crystal	symmetry	method	states at Fermi level with spin-orbit coupling [per eV per atom]
Ca6PdAg3	P2_1/c	ML-r2SCAN meta-GGA	0.537
Zr6Al6FeIr2Ru	P4/mmm	ML-r2SCAN meta-GGA	0.474
HfNiZn	P-6m2	ML-r2SCAN meta-GGA	0.70
HfPdLa4	R3m	ML-r2SCAN meta-GGA	1.00
CaAuNi	P6_3/mmc	ML-r2SCAN meta-GGA	0.511
Ca2ScPt4Ga3	P-4m2	ML-r2SCAN meta-GGA	0.459
Ca4IrZn	F-43m	ML-r2SCAN meta-GGA	0.598
Ag6TaO8	I422	ML-r2SCAN meta-GGA	0.372
Sr2MgSi2In3	Cm	ML-r2SCAN meta-GGA	0.257
HgNiSe2	P1	ML-r2SCAN+rVV10	0.201
Mg5As	R32	ML-r2SCAN meta-GGA	0.352
Nb5Ag3Bi5Au2	P-1	ML-r2SCAN meta-GGA	0.465